Machine-learning estimates, not calculations

Compound	Case	Method	Binding energy (positive if they attract) (Fermi level at the conduction band's bottom) [eV]
4H-SiC	B at a site normally held by C with interstitial F as its nearest neighbour	surrogate HSE06	-0.35